praseodymium metaborate in C2/c by ML-r2SCAN meta-GGA => heat of formation -2.9 eV per atom
SrAu3 in C2 by ML-r2SCAN meta-GGA => heat of formation -0.6 eV per atom
NaLaMn3AlC4N7 in P-1 by ML-r2SCAN meta-GGA => valence-band hole effective mass 3.2 mₑ
Bi2CoTiO6 in P21/c, at 300 K by ML-r2SCAN+U => k_L (no isotope scattering) 1.8 W m⁻¹ K⁻¹
Be2InSe4 in P21/m by ML-HSE06 hybrid DFT => predicted VBM–CBM gap 0.0 eV
Ag3SiO4 in P4/nmm by ML-r2SCAN meta-GGA => heat of formation -1.2 eV per atom
VMo3S8 in P3m1 by ML-r2SCAN meta-GGA => resistivity ρ at 300 K 79 μΩ cm
Mg4LuGaO7 in P63/mmc, (0001) surface, from the bulk band edges by ML-HSE06 hybrid DFT => IP 6.5 eV
Rb3LaCe2S6 in C2/m by ML-r2SCAN+rVV10 (remark: without LO-TO splitting) => highest optical phonon frequency at Γ 260 cm-1
Nd2BiN in P4/nmm, (001) surface by an ML model of the study of adsorption in HSE06+D4 (starting from r2SCAN's structures) => ΔE_ads of H (HSE06-D4) 0.7 eV
PbCeN in P4/nmm, (102) surface by ML-r2SCAN meta-GGA => surface energy γ 0.7 J/m2
Zr2Rh–ZnO (10-10) interface by ML-r2SCAN with HSE06 band edges (remark: this method failed a lab check) => barrier height Φ_Bn -0.3 eV
Zr3Pd12Al in P4/mmm by ML-r2SCAN meta-GGA => predicted VBM–CBM gap 0.0 eV
Zr8FeCo3Ir2N8 in P21/m by ML-r2SCAN meta-GGA => heat of formation -1.3 eV per atom
RhSb–CdZnTe2 (110) interface by ML-r2SCAN meta-GGA => interfacial energy 0.8 J/m2
iodine in aluminum at 550 K by ML-r2SCAN meta-GGA => free energy of grain boundary segregation -1.8 eV
tungsten disulfide in P63/mmc, F(S) by ML-DD-RSH-CAM (remark: further charges may be stable) => (0/1+) CTL above the VBM 0.7 eV
Tl2SeBr2I4 in I4/m, (101) surface by ML-r2SCAN meta-GGA => surface energy γ 0.1 J/m2
Fe3S8 in C2/m, (113) surface by ML-r2SCAN meta-GGA => surface energy γ 0.5 J/m2
crystalline Zr on amorphous ZrO2 with 7 O/nm² between them by ML-r2SCAN meta-GGA (remark: a learned potential made the glass) => work per unit area to separate the interface without relaxation 3.3 J/m2
CrMn on HfO2, with 4.5 interfacial O atoms per nm² by ML-r2SCAN meta-GGA (remark: a learned potential made the glass; this method failed a lab check) => WF_eff 4.4 eV
a-Se-Ge-Si-As-Te (27 at.% Ge, 20 at.% Si, 15 at.% As and 7 at.% Te, balance Se) by ML-HSE06 hybrid DFT (remark: a learned potential made the glass) => predicted band gap E_g excluding band-tail states 1.8 eV
Ag16Hg8PtGe7O32 in P1 by ML-r2SCAN meta-GGA => bulk modulus 63 GPa
Y6FeCu6Sb2As2 in R3 by ML-r2SCAN+rVV10 => shear elastic modulus 49 GPa